Surrogate-model predictions for possibly hypothetical materials

[an ML model of the study of a defect (r2SCAN, against HSE06's band edges)] monoclinic GeNb2O6 [C2/c, no. 15], Zr incorporated on the Nb sublattice (ZrNb) (remark: further charges may be stable): defect's formation energy in mid-gap, under the growth that favours it = 0.3 eV
[ML-r2SCAN with HSE06 band edges] trigonal CaMg2P2 [P-3m1, no. 164], Ta incorporated on the Mg sublattice (TaMg), optimal growth conditions for forming the defect (remark: further charges may be stable): formation energy with Fermi level in mid gap = 1.5 eV
[ML-r2SCAN+rVV10 with HSE06 band edges] orthorhombic InPO [Pnma, no. 62], P vacancy (VP), optimal growth conditions for forming the defect (remark: further charges may be stable): formation energy with Fermi level in mid gap = 1.2 eV
[ML-r2SCAN with HSE06 band edges] monoclinic CdAlGeAs3 [Cc, no. 9], In incorporated on the Cd sublattice (InCd), optimal growth conditions for forming the defect (remark: further charges may be stable): formation energy with Fermi level in mid gap = 0.1 eV
[ML-r2SCAN with HSE06 band edges] tetragonal Cu2CaSnSe4 [I-42m, no. 121], Hf incorporated on the Sn sublattice (HfSn), optimal growth conditions for forming the defect (remark: further charges may be stable): formation energy with Fermi level in mid gap = 0.5 eV
[ML-r2SCAN with HSE06 band edges] ZnSnP2 [I-42d], C on P's site, in the growth that favours it most (remark: further charges may be stable): formation energy with Fermi level in mid gap = 2.3 eV
[ML-r2SCAN with HSE06 band edges] triclinic Ca3Ru2O9 [P-1, no. 2], Ca antisite on the Ru site (CaRu), optimal growth conditions for forming the defect (remark: further charges may be stable): formation energy with Fermi level in mid gap = 3.9 eV
[ML-r2SCAN with HSE06 band edges] LaCu3Se3 [P-31m], Ac on Cu's site, in the growth that favours it most (remark: further charges may be stable): formation energy with Fermi level in mid gap = 3.7 eV